{"compound": "crystalline NiW on amorphous HfO2 with 2 O/nm² between them", "method": "ML-r2SCAN", "remark": "a learned potential made the glass; this method failed a lab check", "Φ_m,eff [eV]": 4.36}
{"compound": "Re₃Mn on top of a-ZrO₂", "method": "ML-r2SCAN", "remark": "a learned potential made the glass; this method failed a lab check", "Φ_m,eff [eV]": 4.21}
{"compound": "crystalline Hf₃YN₄ on top of a-HfO₂, interfacial oxygen 7 nm⁻²", "method": "ML-r2SCAN", "remark": "a learned potential made the glass; this method failed a lab check", "Φ_m,eff [eV]": 4.17}
{"compound": "Y₃Si on top of a-HfSiO₄", "method": "ML-r2SCAN", "remark": "a learned potential made the glass; this method failed a lab check", "Φ_m,eff [eV]": 3.66}
{"compound": "BaIr on top of a-SiO₂", "method": "ML-r2SCAN", "remark": "a learned potential made the glass; this method failed a lab check", "Φ_m,eff [eV]": 2.83}
{"compound": "crystalline Ni₃Ba on top of a-ZrO₂", "method": "ML-r2SCAN", "remark": "a learned potential made the glass; this method failed a lab check", "Φ_m,eff [eV]": 3.60}
{"compound": "crystalline Zr₃RuC₄ on top of a-HfO₂, interfacial oxygen 4.5 nm⁻²", "method": "ML-r2SCAN", "remark": "a learned potential made the glass; this method failed a lab check", "Φ_m,eff [eV]": 3.69}
{"compound": "crystalline Zr₃Nb on top of a-HfO₂, interfacial oxygen 2 nm⁻²", "method": "ML-r2SCAN", "remark": "a learned potential made the glass; this method failed a lab check", "Φ_m,eff [eV]": 3.58}
{"compound": "Ag3Mo on amorphous HfO2", "method": "ML-r2SCAN", "remark": "a learned potential made the glass; this method failed a lab check", "Φ_m,eff [eV]": 4.01}
{"compound": "Cd₃Mo on top of a-Al₂O₃", "method": "ML-r2SCAN", "remark": "a learned potential made the glass; this method failed a lab check", "Φ_m,eff [eV]": 3.89}
{"compound": "crystalline Zr3Pb on amorphous HfO2", "method": "ML-r2SCAN", "remark": "a learned potential made the glass; this method failed a lab check", "Φ_m,eff [eV]": 3.55}
{"compound": "Os₃Pd on top of a-ZrO₂", "method": "ML-r2SCAN", "remark": "a learned potential made the glass; this method failed a lab check", "Φ_m,eff [eV]": 4.53}
{"compound": "WNi on top of a-HfO₂", "method": "ML-r2SCAN", "remark": "a learned potential made the glass; this method failed a lab check", "Φ_m,eff [eV]": 4.13}
{"compound": "InTa on amorphous ZrO2", "method": "ML-r2SCAN", "remark": "a learned potential made the glass; this method failed a lab check", "Φ_m,eff [eV]": 4.02}
{"compound": "IrRh on top of a-HfO₂, interfacial oxygen 4.5 nm⁻²", "method": "ML-r2SCAN", "remark": "a learned potential made the glass; this method failed a lab check", "Φ_m,eff [eV]": 5.49}
{"compound": "largely disordered IrAl on top of a-ZrO₂, interfacial oxygen 2 nm⁻²", "method": "ML-r2SCAN", "remark": "a learned potential made the glass; this method failed a lab check", "Φ_m,eff [eV]": 4.30}
{"compound": "Bi₃Pb on top of a-HfO₂", "method": "ML-r2SCAN", "remark": "a learned potential made the glass; this method failed a lab check", "Φ_m,eff [eV]": 4.28}
{"compound": "Re₃Nb on top of a-HfO₂, interfacial oxygen 2 nm⁻²", "method": "ML-r2SCAN", "remark": "a learned potential made the glass; this method failed a lab check", "Φ_m,eff [eV]": 4.15}
{"compound": "V₃Ti on top of a-HfSiO₄", "method": "ML-r2SCAN", "remark": "a learned potential made the glass; this method failed a lab check", "Φ_m,eff [eV]": 4.02}
{"compound": "IrCa on top of a-ZrO₂", "method": "ML-r2SCAN", "remark": "a learned potential made the glass; this method failed a lab check", "Φ_m,eff [eV]": 3.59}
{"compound": "MnSr on top of a-HfO₂", "method": "ML-r2SCAN", "remark": "a learned potential made the glass; this method failed a lab check", "Φ_m,eff [eV]": 3.24}
{"compound": "TaSr on top of a-ZrO₂", "method": "ML-r2SCAN", "remark": "a learned potential made the glass; this method failed a lab check", "Φ_m,eff [eV]": 3.54}
{"compound": "Ta₃La on top of a-ZrO₂", "method": "ML-r2SCAN", "remark": "a learned potential made the glass; this method failed a lab check", "Φ_m,eff [eV]": 3.58}
{"compound": "Ir3Ru on amorphous HfO2", "method": "ML-r2SCAN", "remark": "a learned potential made the glass; this method failed a lab check", "Φ_m,eff [eV]": 4.66}
{"compound": "crystalline Mo₃TaN₄ on top of a-ZrO₂, interfacial oxygen 7 nm⁻²", "method": "ML-r2SCAN", "remark": "a learned potential made the glass; this method failed a lab check", "Φ_m,eff [eV]": 5.10}
{"compound": "LuZr on amorphous HfSiO4", "method": "ML-r2SCAN", "remark": "a learned potential made the glass; this method failed a lab check", "Φ_m,eff [eV]": 3.73}
{"compound": "Ba₃Ti on top of a-Al₂O₃", "method": "ML-r2SCAN", "remark": "a learned potential made the glass; this method failed a lab check", "Φ_m,eff [eV]": 3.27}
{"compound": "Ta₃Hf on top of a-Al₂O₃", "method": "ML-r2SCAN", "remark": "a learned potential made the glass; this method failed a lab check", "Φ_m,eff [eV]": 3.74}
{"compound": "Lu3Cd on amorphous Al2O3", "method": "ML-r2SCAN", "remark": "a learned potential made the glass; this method failed a lab check", "Φ_m,eff [eV]": 3.42}
{"compound": "crystalline Ir3WC4 on amorphous HfO2", "method": "ML-r2SCAN", "remark": "a learned potential made the glass; this method failed a lab check", "Φ_m,eff [eV]": 4.55}
{"compound": "Nb₃Y on top of a-Al₂O₃, interfacial oxygen 4.5 nm⁻²", "method": "ML-r2SCAN", "remark": "a learned potential made the glass; this method failed a lab check", "Φ_m,eff [eV]": 3.47}
{"compound": "CrAl on amorphous HfO2", "method": "ML-r2SCAN", "remark": "a learned potential made the glass; this method failed a lab check", "Φ_m,eff [eV]": 3.51}